Approximate values from a learned model

formula, functional, unrelaxed interfacial cleavage energy [J/m2]
monolayer GeSe on PdTe2, ML-r2SCAN+rVV10, 0.39